Surrogate-model predictions

Crystal	Method	Work of separation W_sep [J m⁻²]
hexagonal Sc5Ge3 (0001)/tetragonal NbAs (103) interface	surrogate r²SCAN+rVV10	2.3